yttrium aluminum sulfide YAl3S6 [I4_1md, No. 109] by ML-r2SCAN+rVV10 -> F_vib including zero-point energy at 600 K -94 meV atom⁻¹